# Output of a DFT surrogate for known or invented materials

ML-r2SCAN+rVV10 run on MgNiSr₆ in C2/m finished: shear modulus = 8.2 GPa
ML-r2SCAN run on CoLa₂Ge₃ in P6/mmm finished: shear modulus = 56 GPa
ML-r2SCAN run on Mn6NiGeP7 in I4/mmm finished: shear modulus = 72 GPa
ML-r2SCAN+rVV10 run on C6H5N3OS in P21 finished: shear modulus = 5.8 GPa
ML-r2SCAN run on CoInGa2 in Cmcm finished: shear modulus = 43.8 GPa
ML-r2SCAN run on TiRb₃F₇ in P4/mbm finished: shear modulus = 13.6 GPa
ML-r2SCAN run on Ir2NiGe4 in C2/m finished: shear modulus = 65 GPa
ML-r2SCAN run on Ta3SbB4 in Imm2 finished: shear modulus = 124 GPa
ML-r2SCAN+rVV10 run on Zn₃MgTeS₃ in Pmm2 finished: shear modulus = 27.0 GPa
ML-r2SCAN run on RbTaO₄NbSi₁₀As₂ in Pmm2 finished: shear modulus = 36.7 GPa
ML-r2SCAN+rVV10 run on C₂₁H₂₁ClO₃Sn in R3 finished: shear modulus = 4.22 GPa
ML-r2SCAN run on Sc8Ta3Sn2C8 in P63/mmc finished: shear modulus = 108 GPa
ML-r2SCAN run on Al2Tl6Pd10Rh in P1 finished: shear modulus = 27.9 GPa
ML-r2SCAN run on Li2Ge2O5 in P21/c finished: shear modulus = 36.0 GPa
ML-r2SCAN+rVV10 run on Nb₂Mg₂CaBaN₆ in Pmmn finished: shear modulus = 63 GPa
ML-r2SCAN+U run on ZnTi₈Ce₇F₄₈ in Immm finished: shear modulus = 27.1 GPa